| Crystal | Functional | Remark | Ev(first layer) - Ev(second layer) [eV] |
|---|---|---|---|
| La0.5Y0.5Al0.25In0.75O3/LaSc0.5Lu0.5O3 heterojunction (substrate: BiScO3(001)) | an ML model of a dielectric-dependent hybrid+SOC | this method failed a lab check | -0.16 |
| Ba0.5Ca0.5TiO3/Ba0.5Pb0.5Zr0.75Ge0.25O3 heterojunction (substrate: KTaO3(001)) | an ML model of a dielectric-dependent hybrid+SOC | this method failed a lab check | -0.51 |